Estimated by a model fitted to DFT

Pnma Nb2C(201) on Pnnm NiSb2(010) was studied in surrogate r²SCAN+rVV10, where its interfacial work of separation equals 2.53 J m-2. Fd-3m YNi2(110) on Fm-3m Cs2SnCl6(110) was studied in surrogate r²SCAN+rVV10 (remark: this method failed a lab check: work of separation), where its interfacial work of separation equals 1.55 J m-2. Within surrogate r²SCAN+rVV10, face-centered cubic Pt(100) on an orthorhombic Sr$_2$Ge(010) substrate (remark: this method failed a lab check: work of separation) is found to have an interfacial work of separation of 3.55 J m-2. Within surrogate r²SCAN+rVV10, P-3m1 Ni2In3(10-10) on I4/mcm Hf2Ge(101) is found to have an interfacial work of separation of 2.98 J m-2. cubic TiN(100) on a tetragonal TbPO$_4$(110) substrate was studied in surrogate r²SCAN+rVV10 (remark: this method failed a lab check: work of separation), where its interfacial work of separation equals 0.99 J m-2. cubic AlP(110) on an orthorhombic perovskite GdGaO$_3$(100) substrate was studied in surrogate r²SCAN+rVV10, where its interfacial work of separation equals 2.1 J m-2. Within surrogate r²SCAN+rVV10, tetragonal Ti$_2$N(110) on a hexagonal Al$_5$C$_3$N(0001) substrate (remark: this method failed a lab check: work of separation) is found to have an interfacial work of separation of 2.59 J m-2. Within surrogate r²SCAN+rVV10, bcc Cs(100) on a rhombohedral Zr$_3$O(11-23) substrate is found to have an interfacial work of separation of 0.69 J m-2. Within surrogate r²SCAN+rVV10, cubic FeCo(110) on a cubic VN(100) substrate is found to have an interfacial work of separation of 3.12 J m-2. anosovite-type Ta$_3$N$_5$(110) on a TiO$_2$(112) [I4$_1$/amd] substrate was studied in surrogate r²SCAN+rVV10, where its interfacial work of separation equals 1.31 J m-2. Ti(0001) on CeO2(111) (fluorite structure) was studied in surrogate r²SCAN+rVV10 (remark: this method failed a lab check: a work of adhesion's change between two substrates), where its interfacial work of separation equals 3.89 J m-2. cubic TiIr$_3$(100) on a hexagonal Mg(0001) substrate was studied in surrogate r²SCAN+rVV10, where its interfacial work of separation equals 3.76 J m-2. Within surrogate r²SCAN+rVV10, cubic SrMg(100) on an orthorhombic WTe$_2$(001) substrate is found to have an interfacial work of separation of 1.17 J m-2. Within surrogate r²SCAN+rVV10, hexagonal Ru(0001) on a cubic Mo$_3$Si(100) substrate is found to have an interfacial work of separation of 4.88 J m-2. tetragonal Nb$_3$Si$_2$(100) on a hexagonal Hf$_2$S(10-12) substrate was studied in surrogate r²SCAN+rVV10, where its interfacial work of separation equals 4.37 J m-2. orthorhombic ZrPtGe(001) on a tetragonal Bi$_2$O$_2$Se(101) substrate was studied in surrogate r²SCAN+rVV10 (remark: this method failed a lab check: work of separation), where its interfacial work of separation equals 1.48 J m-2. cubic BeSe(110) on a cubic PbSe(100) substrate was studied in surrogate r²SCAN+rVV10, where its interfacial work of separation equals 0.28 J m-2. cubic C(110) on a cubic MgS(100) substrate was studied in surrogate r²SCAN+rVV10, where its interfacial work of separation equals 0.57 J m-2. orthorhombic SrSn(001) on a MAX-phase V$_2$GaC(0001) substrate was studied in surrogate r²SCAN+rVV10, where its interfacial work of separation equals 2.16 J m-2. Within surrogate r²SCAN+rVV10, Pm-3m SmRh(111) on P6/mmm TiB2(10-11) is found to have an interfacial work of separation of 3.39 J m-2. Within surrogate r²SCAN+rVV10, trigonal Ag$_2$F(10-10) on a cubic InSb(100) substrate (remark: this method failed a lab check: work of separation) is found to have an interfacial work of separation of 1.13 J m-2. rhombohedral perovskite LaCuO$_3$(01-12) on a face-centered cubic Al(100) substrate was studied in surrogate r²SCAN+rVV10, where its interfacial work of separation equals 7.15 J m-2. orthorhombic CuSe$_2$(010) on a columbite-type MgNb$_2$O$_6$(100) substrate was studied in surrogate r²SCAN+rVV10 (remark: this method failed a lab check: work of separation), where its interfacial work of separation equals 0.5 J m-2. cubic Mo$_3$Si(110) on a cubic Ta$_3$Al$_2$C(100) substrate was studied in surrogate r²SCAN+rVV10, where its interfacial work of separation equals 5.22 J m-2.